ML-r2SCAN meta-GGA gives W$_4$Tl$_2$Nb$_6$Se$_{23}$ in R3m a bulk modulus B of 29.4 GPa.
an ML model of the study of adsorption in HSE06+D4 (starting from r2SCAN+rVV10's structures) predicts that the (103) surface of Cu3B8PdRh8 in Fddd has a CO adsorption energy (HSE06+D4) of -1.81 eV.
ML-r2SCAN+rVV10 predicts that CsCl-type SmRh(110)/trigonal Sc$_2$C(0001) (remark: this method failed a lab check) has a work of separation of 2.51 J/m².
ML-r2SCAN meta-GGA gives Mo$_2$SrBaO$_6$ in Fm$\bar{3}$m a predicted bandgap energy of 0.00 eV.
ML-r2SCAN meta-GGA gives CuFe$_6$Cr$_4$LiTe$_{10}$ in F$\bar{4}$3m an E$_{form}$ of -0.17 eV atom⁻¹.
ML-r2SCAN+rVV10 gives Bi$_2$YI$_3$ in P31m an E$_{form}$ of -0.96 eV atom⁻¹.
an ML model of a dielectric-dependent hybrid with spin–orbit coupling predicts that the KTaO$_3$/Ag$_{0.5}$Na$_{0.5}$TaO$_3$ heterojunction, pseudomorphic on PbSn$_{0.5}$Ti$_{0.5}$O$_3$(001) (remark: this method failed a lab check) has a conduction band offset of Na$_{0.5}$Ag$_{0.5}$TaO$_3$ with respect to KTaO$_3$ of 0.27 eV.
ML-r2SCAN+rVV10 with HSE06 band edges gives trigonal Sc$_2$C(0001) deposited on rhombohedral Al$_4$C$_3$(0001) (remark: this method failed a lab check) an electron Schottky barrier of 0.48 eV.